Neural-network predictions for materials that may not exist (not first-principles results):

ML-r²SCAN run on As1 Ga4 P3 (No. 215) finished: static dielectric constant ε0 = 11.9
ML-r2SCAN+rVV10 run on titanium trisulfide monolayer on an iron (110) electrode finished: unrelaxed separation energy per unit area = 3.70 J/m^2
ML-r²SCAN run on Au1 In1 Mg3 (No. 12) finished: plasma energy = 6.22 eV
ML-r2SCAN+U run on CsCuNiF5 (Imma) finished: effective hole mass = 4.5 mₑ
ML-r²SCAN run on Mg2SnMo4CN2 (I-4m2) finished: bulk modulus K = 192 GPa
ML-r²SCAN run on Mo2 Os5 Th3 (No. 187) finished: shear modulus G = 45.5 GPa
ML-r2SCAN+D3 run on amorphous magnesium-germanium-tellurium-selenium (12 at.% Mg, 21 at.% Ge, 41 at.% Te and 26 at.% Se) (remark: a learned potential made the glass) finished: estimated band gap excluding tail states = 1.27 eV
ML-HSE run on Sr6BiCr(AlO3)6 (R-3) finished: high-frequency dielectric constant = 3.23
ML-r2SCAN+rVV10 with HSE06 band edges run on trigonal lanthanum oxide (01-11) on a tetragonal tin monoxide (001) substrate finished: band offset VBM(La2O3) − VBM(SnO) = -1.99 eV
ML-r²SCAN run on amorphous SiO2/HfO2 stack with an oxide layer whose cations are 50% vanadium and 50% samarium (remark: a learned potential made the glass; this method failed a lab check; the HfO2 is largely crystalline) finished: threshold-voltage change (ΔVTH) = -0.287 V
ML-r²SCAN run on Ca2MgCu (P4/mmm) finished: shear modulus G = 16.9 GPa
ML-HSE06 + SOC run on interface of InAsP (P fraction 0.75) with Hg0.25Zn0.375Cd0.1875Mg0.1875Se, pseudomorphic on In0.625Al0.375As(001) (remark: this method failed a lab check) finished: band offset VBM(InAs0.25P0.75) − VBM(Hg0.25Zn0.375Cd0.1875Mg0.1875Se) = 0.43 eV
ML-r²SCAN run on copper (No. 225), dilute-limit Bi incorporation finished: solution energy referenced to the solute's elemental chemical potential = 1.93 eV
ML-r²SCAN run on amorphous Si24.8Al11.8La2.8O38.8N21.8 (remark: a learned potential made the glass) finished: formation energy E_f = -2.30 eV/atom
ML-r2SCANh run on KSbP2S6 (P21) finished: high-frequency dielectric constant = 5.03
ML-r²SCAN run on Cl2 Pb3 S2 (No. 12) finished: shear modulus G = 9.9 GPa